crystal, theory, remark, gate electrode EWF [eV]
a-HfO2–crystalline NbTaN2 interface, ML-DFT-r2SCAN, a learned potential made the glass; this method failed a lab check, 4.49
a-Al2O3–SbW interface, ML-DFT-r2SCAN, a learned potential made the glass; this method failed a lab check, 4.61
a-HfO2–PbTc interface, ML-DFT-r2SCAN, a learned potential made the glass; this method failed a lab check, 4.13
a-ZrO2–AuHf interface, ML-DFT-r2SCAN, a learned potential made the glass; this method failed a lab check, 3.73
"a-HfO2–largely disordered Pb3Ru interface, with 4.5 interfacial O atoms per nm²", ML-DFT-r2SCAN, a learned potential made the glass; this method failed a lab check, 4.70
a-SiO2–AlCa interface, ML-DFT-r2SCAN, a learned potential made the glass; this method failed a lab check, 2.97
a-Al2O3–crystalline Ti3NbC4 interface, ML-DFT-r2SCAN, a learned potential made the glass; this method failed a lab check, 4.31
"a-HfO2–Be3Ta interface, with 2 interfacial O atoms per nm²", ML-DFT-r2SCAN, a learned potential made the glass; this method failed a lab check, 3.72
a-HfO2–crystalline Hf3WC4 interface, ML-DFT-r2SCAN, a learned potential made the glass; this method failed a lab check, 3.96
a-ZrO2–crystalline AlCr interface, ML-DFT-r2SCAN, a learned potential made the glass; this method failed a lab check, 3.66
crystalline Hf3Au on amorphous Al2O3, ML-DFT-r2SCAN, a learned potential made the glass; this method failed a lab check, 3.72
a-Al2O3–crystalline Nb3ScN4 interface, ML-DFT-r2SCAN, a learned potential made the glass; this method failed a lab check, 3.52